# Surrogate-model predictions for possibly hypothetical materials (not first-principles results)

ML-DFT (r2SCAN) run on Be21AlFe9Os [P4/nmm], (100) surface finished: work function = 4.5 eV
ML-r2SCAN+rVV10 run on In3Sb4Se [R-3m] finished: shear modulus = 17 GPa
ML-DFT (r2SCAN) run on MgZrNi2Bi2 [I-42d], (110) surface finished: ionization potential (IP) = 4.0 eV
an ML model of a dielectric-dependent hybrid + spin-orbit coupling run on SrSnO3–Ca0.5Pb0.5SnO3 heterointerface, pseudomorphic on KNbO3(001) (remark: this method failed a lab check) finished: valence-band edge of SrSnO3 above that of Ca0.5Pb0.5SnO3 = -1.5 eV